| crystal | method | remark | work of separation [J/m²] |
|---|---|---|---|
| platinum (001)/Ti-terminated titanium silicon carbide (0001) stack | ML-r²SCAN+rVV10 | this method failed a lab check | 6.36 |
| rhodium (111)/B-terminated ditantalum boride (001) stack | ML-r²SCAN+rVV10 | this method failed a lab check | 5.41 |
| tin (100)/vanadium disilicide (11−21) stack | ML-r²SCAN+rVV10 | this method failed a lab check | 1.61 |
| vanadium (110)/aluminum fluoride (10−10) stack | ML-r²SCAN+rVV10 | this method failed a lab check | 1.06 |
| iron (110)/titanium monosilicide (110) stack | ML-r²SCAN+rVV10 | this method failed a lab check | 3.62 |
| RuAl(110) on Ti-ended PbTiO3(100) (tetragonal perovskite structure) | ML-r²SCAN+rVV10 | this method failed a lab check | 1.73 |
| molybdenum (110)/V-terminated vanadium aluminum carbide (0001) stack | ML-r²SCAN+rVV10 | this method failed a lab check | 5.66 |
| Cu(001) on Li2O(111) (antifluorite structure) | ML-r²SCAN+rVV10 | this method failed a lab check | 0.67 |